Machine-learning estimates, not calculations

Compound; Method; Remark; Interface separation energy [J m-2]
F-43m ZnS(100) on P4/nmm LaCuOS(102); ML-predicted r2SCAN+rVV10; -; 0.95
film of I4_1/amd Sn(100) on Cmcm HfGe2(010); ML-predicted r2SCAN+rVV10; -; 1.67
film of Pmmn Cu3Al(001) on Pmc2_1 AlInN2(110) [wurtzite (10-10)]; ML-predicted r2SCAN+rVV10; this method failed a lab check: work of separation; 1.93
Fd-3m Pd13Te3(100) on P4/mmm Sr2Nb5O9(001); ML-predicted r2SCAN+rVV10; -; 1.67